ML-HSE06 gives MnTa3Se8 [Imm2, no. 44] a predicted electronic band gap E_g with SOC included of 0.0 eV.

ML-r2SCAN gives La2MnPd4Ga3 [P-4m2, no. 115] a transverse elastic wave velocity v_t of 1.5 km s⁻¹.

ML-r2SCAN predicts that Sc2NiGe3 [R-3m] has a ρ × λ (best axis) of 16 ×10⁻¹⁶ Ω m².

ML-r2SCAN+rVV10 predicts that Ba6NiP2 [C2/m] has a Fermi-surface rms average of v_F of 2.6 ×10⁵ m/s.

ML-r2SCAN predicts that BaIn7Sn5 [Imm2] has a ρ_calc of 6.8 g cm⁻³.

ML-r2SCAN+U predicts that CrSbNbO6 [P42nm, no. 102] has a conduction-band effective mass parallel to the ab plane of 1.9 m_e.

ML-r2SCAN+rVV10 predicts that bismuth selenobromide [Pnma, no. 62] has a vibrational free energy at 298 K of -65 meV per atom.

ML-r2SCAN+rVV10 gives Al4GeTe7 [Pmn21, no. 31] a hole mass parallel to the c-axis of 2.2 m_e.

ML-r2SCAN predicts that Ta5Mo4Zn [P4/mmm] has a Fermi-level spin polarization magnitude of 2 %.

ML-r2SCAN gives ScZn5 [Cmmm, no. 65] a lowest plasmon energy of 13 eV.

ML-r2SCAN+rVV10 gives La6As3SbS2 [C2/m, no. 12] an elastic tensor component C66 of 33 GPa.

ML-r2SCAN gives AgZn2AlO4 [Pmn21] (at 300 K) a κ_lat (grain size 100 nm) of 2.7 W/m·K.